Estimated by a model fitted to DFT

Within ML-predicted r2SCAN+rVV10, the interface between Au(111) and C54-type TiSi2(001) (remark: this method has passed no lab check, and failed one on pairs that react) is found to have a work of separation of 2.4 J m-2.

Fd-3m HfMo2(110) on Pm-3m TmAu(110) was studied in ML-predicted r2SCAN+rVV10, where its work of separation equals 3.2 J m-2.

Within ML-predicted r2SCAN+rVV10, LaCd(111) on top of Ta2N(11-2-1) is found to have a work of separation of 2.3 J m-2.

Within ML-predicted r2SCAN+rVV10, Na3Sb(10-10) on top of Tm2O2S(0001) is found to have a work of separation of 0.6 J m-2.

Os(10-11) on top of Ru(0001) was studied in ML-predicted r2SCAN+rVV10, where its work of separation equals 6.2 J m-2.

Within ML-predicted r2SCAN+rVV10, Pnma Pt2Ge3(100) on Fm-3m Na2S(111) (remark: this method failed a lab check: work of separation) is found to have a work of separation of 0.7 J m-2.

Ti(10-11) on top of Ta2AlC(0001) was studied in ML-predicted r2SCAN+rVV10, where its work of separation equals 5.1 J m-2.

Within ML-predicted r2SCAN+rVV10, P63/mmc PdTe(10-10) on Pm-3m TbZn(110) is found to have a work of separation of 2.1 J m-2.

Within ML-predicted r2SCAN+rVV10, Na3P(0001) on top of MgI2(0001) is found to have a work of separation of 0.2 J m-2.

ThRh3(100) on top of Ni3Si(111) was studied in ML-predicted r2SCAN+rVV10, where its work of separation equals 4.3 J m-2.

Within ML-predicted r2SCAN+rVV10, P63/mmc Nb2AlC(0001) on I4/mmm Pt2Si(112) is found to have a work of separation of 4.6 J m-2.

Pmmn Cu3Al(100) on I-42m Cu2ZnGeSe4(101) was studied in ML-predicted r2SCAN+rVV10 (remark: this method failed a lab check: work of separation), where its work of separation equals 1.5 J m-2.

Within ML-predicted r2SCAN+rVV10, Fm-3m TiN(100) on P63/mmc Os(0001) is found to have a work of separation of 2.7 J m-2.

Nb3Si2(100) on top of PtSn(10-10) was studied in ML-predicted r2SCAN+rVV10, where its work of separation equals 2.7 J m-2.

Within ML-predicted r2SCAN+rVV10, HoTl(111) on top of Nb(111) is found to have a work of separation of 3 J m-2.

Within ML-predicted r2SCAN+rVV10, Zr5Te4(110) on top of TaN(11-20) [P-6m2] is found to have a work of separation of 2 J m-2.

Within ML-predicted r2SCAN+rVV10, LaPb3(111) on top of MgAl2Se4(0001) (remark: this method failed a lab check: work of separation) is found to have a work of separation of 0.4 J m-2.

Within ML-predicted r2SCAN+rVV10, PdTe(10-10) on top of Pt2Si(112) is found to have a work of separation of 1.9 J m-2.

P4/mbm Nb3Si2(110) on Pnma BaCl2(100) was studied in ML-predicted r2SCAN+rVV10 (remark: this method failed a lab check: work of separation), where its work of separation equals 1 J m-2.

P63/mmc Re(10-11) on P-3m1 Ag2BaS2(0001) was studied in ML-predicted r2SCAN+rVV10 (remark: this method failed a lab check: work of separation), where its work of separation equals 2 J m-2.

P21/c HfO2(10-1) on Ibam Ba2ZnAs2(110) was studied in ML-predicted r2SCAN+rVV10, where its work of separation equals 0.9 J m-2.

Within ML-predicted r2SCAN+rVV10, KH(110) on top of SrF2(110) is found to have a work of separation of 0.8 J m-2.

BaHI(001) on top of BeF2(10-11) was studied in ML-predicted r2SCAN+rVV10, where its work of separation equals 0.3 J m-2.

CaTi2O4(010) on top of tetragonal GeO2(110) was studied in ML-predicted r2SCAN+rVV10 (remark: this method failed a lab check: work of separation), where its work of separation equals 1.9 J m-2.